Estimates, from a fitted model

Columns: ML-estimated Vickers hardness [GPa]; ML-estimated enthalpy of formation [eV/atom]; ML-estimated volume per atom [Å³]; ML-estimated Debye temperature [K]; ML-estimated shear modulus [gigapascals]
Ba13La2P6O7 3.48 -2.12 27.6 221 24.6
Cl6HfLi2 0.93 -2.14 22.3 222 11.7
La(SrSi)2 3.18 -0.58 30.1 266 28.7
K5Al3F14 1.24 -3.60 14.74 352 18.5
Ti3BaO2 7.3 -2.03 15.90 367 58
Ta0.92Re0.08 3.51 -0.07 17.80 272 82
Cd0.971Ga0.029S 1.26 -0.78 24.8 217 17.6
PbV (No. 221) 2.63 0.09 19.79 226 45.8
ZrGePd 5.8 -0.94 16.92 383 79
NiSb6WO19 8.4 -1.62 11.66 499 90
Li0.95Rh0.05 0.209 -0.02 19.90 300 5.1
Sc3Ga (No. 223) 3.24 -0.48 21.4 344 38.2
HfTaTi 3.07 -0.04 19.43 174 32.8
Ag2FeH2Br5O 1.07 -0.67 22.3 135 6.8
HfTaNi 8.7 -0.30 16.80 269 70
SrCu6 3.21 -0.04 15.68 292 33.3